Output of a DFT surrogate for materials that may not exist.

[ML-DFT-r2SCAN] Y3ScSi4 (space group Pmm2, #25): bulk modulus B = 96 GPa
[ML-DFT-r2SCAN] Pt3LaAs (space group P4/nmm, #129): bulk modulus B = 154 GPa
[ML-r²SCAN+rVV10] Sn8In3Pd9K3 (space group R-3m, #166): bulk modulus B = 41 GPa
[ML-DFT-r2SCAN] Tl4Ag4HfSc7 (space group P-43m, #215): bulk modulus B = 84 GPa
[ML-r²SCAN+rVV10] HgAs2S4 (space group P21/c, #14): bulk modulus B = 24 GPa
[ML-DFT-r2SCAN] AgInCa3I8 (space group R-3, #148): bulk modulus B = 12 GPa
[ML-r²SCAN+rVV10] TiV2O4 (space group Cmmm): bulk modulus B = 155 GPa
[ML-r²SCAN+U] Cr2MnO7 (space group P21, #4): bulk modulus B = 25 GPa